{"compound": "KYMnCl6", "space_group": "P312", "method": "ML-r²SCAN+rVV10 shifted to the HSE06 gap", "limiting efficiency of a 0.5-micrometre-thick solar cell based on the direct absorption spectrum [%]": 0}